Properties predicted by machine learning for possibly hypothetical materials (not calculations):

monoclinic NiK2N2H2 (C2/m)
functional: ML-r2SCAN+rVV10
bulk modulus K: 26.1 GPa

orthorhombic NbCoSr4O8 (Cmmm)
functional: ML-r2SCAN+U
bulk modulus K: 138 GPa

C4H11SbBIN2 (P-1)
functional: ML-r2SCAN+rVV10
bulk modulus K: 10.8 GPa

rhombohedral Pt4Ni2Fe5Ga (R3m)
functional: ML-DFT (r2SCAN)
bulk modulus K: 200 GPa

CsAg2VSeTe3 (Ama2)
functional: ML-r2SCAN+rVV10
bulk modulus K: 18.0 GPa

orthorhombic ZnCd2Ca (Cmcm)
functional: ML-DFT (r2SCAN)
bulk modulus K: 49.0 GPa

orthorhombic GaCo2B (Pmm2)
functional: ML-DFT (r2SCAN)
bulk modulus K: 211 GPa

orthorhombic Sr25Al27Cu4Sb6Au2 (Cmmm)
functional: ML-DFT (r2SCAN)
bulk modulus K: 43.3 GPa

orthorhombic manganese orthoarsenate (Pmm2)
functional: ML-r2SCAN+U
bulk modulus K: 92 GPa

tetragonal AgPd6Ti (P4/mmm)
functional: ML-DFT (r2SCAN)
bulk modulus K: 175 GPa

tetragonal Au6Sn2InMgLa9 (P4/mmm)
functional: ML-DFT (r2SCAN)
bulk modulus K: 62 GPa

triclinic Hf3In4O12 (P-1)
functional: ML-DFT (r2SCAN)
bulk modulus K: 183 GPa